A fitted model's guesses for possibly hypothetical materials (not simulated directly).

[ML-DFT-r2SCAN] GaP(110)–VPd2 interface: interfacial energy = 0.27 J/m²
[ML-DFT-r2SCAN] SiGe(001)–RuB2 interface: interfacial energy = 1.27 J/m²
[ML-DFT-r2SCAN] InGaAs2(110)–MnNi3 interface: interfacial energy = 1.48 J/m²
[ML-DFT-r2SCAN] CdS(0001)–TiPdGe interface: interfacial energy = -0.01 J/m²
[ML-DFT-r2SCAN] diamond(001)–ZrIr3 interface: interfacial energy = 4.08 J/m²
[ML-DFT-r2SCAN] β-Ga2O3(100)–Ca2In interface: interfacial energy = -3.79 J/m²
[ML-DFT-r2SCAN] ZnSe(001)–PdAs2 interface: interfacial energy = 1.10 J/m²
[ML-DFT-r2SCAN] ZnS(110)–ScPt3 interface: interfacial energy = 0.72 J/m²
[ML-DFT-r2SCAN] InP(001)–ZrMo2 interface: interfacial energy = -0.45 J/m²
[ML-DFT-r2SCAN] AlP(001)–ZrN interface: interfacial energy = 1.46 J/m²
[ML-DFT-r2SCAN] ZrGe2 on diamond(111): interfacial energy = 2.72 J/m²
[ML-DFT-r2SCAN] diamond(110)–Sr interface: interfacial energy = 3.78 J/m²
[ML-DFT-r2SCAN] Cd2SeTe(110)–ScSn2 interface: interfacial energy = -0.29 J/m²
[ML-DFT-r2SCAN] Si(001)–AuIn2 interface, with segregated Sb: interfacial energy = 0.86 J/m²
[ML-DFT-r2SCAN] HfGe on α-Ga2O3(11-20): interfacial energy = -3.78 J/m²
[ML-DFT-r2SCAN] Ge(110)–Ti3Rh5 interface: interfacial energy = 0.53 J/m²
[ML-DFT-r2SCAN] ZnO(0001)–ErSi interface: interfacial energy = -5.08 J/m²
[ML-DFT-r2SCAN] PtZn on ZnO(0001): interfacial energy = 1.29 J/m²
[ML-DFT-r2SCAN] In2AsP(110)–Zn interface: interfacial energy = 0.58 J/m²
[ML-DFT-r2SCAN] 6H-SiC(000-1)–ErSi interface: interfacial energy = 2.06 J/m²
[ML-DFT-r2SCAN] AlP(110)–ZrOs interface: interfacial energy = 0.86 J/m²
[ML-DFT-r2SCAN] Hf3Si2 on In2AsP(001): interfacial energy = 0.16 J/m²
[ML-DFT-r2SCAN] InAlAs2(001)–OsO2 interface: interfacial energy = -3.01 J/m²
[ML-DFT-r2SCAN] Hf5Ge3 on GaAs(110): interfacial energy = 0.47 J/m²
[ML-DFT-r2SCAN] Si(111)–VIr interface, with segregated O: interfacial energy = -0.87 J/m²
[ML-DFT-r2SCAN] Ga2AsSb(001)–Y2C interface: interfacial energy = -1.65 J/m²
[ML-DFT-r2SCAN] CdSe(0001)–ZrGa2 interface: interfacial energy = 0.13 J/m²
[ML-DFT-r2SCAN] AlGaSb2(110)–Ni3Si interface: interfacial energy = 0.97 J/m²
[ML-DFT-r2SCAN] H-terminated diamond(111)–SrSi interface: interfacial energy = -0.46 J/m²
[ML-DFT-r2SCAN] GaAs(001)–Rh2Sn interface: interfacial energy = 0.63 J/m²
[ML-DFT-r2SCAN] Hf2Si on Ga2AsP(110): interfacial energy = 0.72 J/m²
[ML-DFT-r2SCAN] InAlAs2(001)–MoPt2Si3 interface: interfacial energy = 0.81 J/m²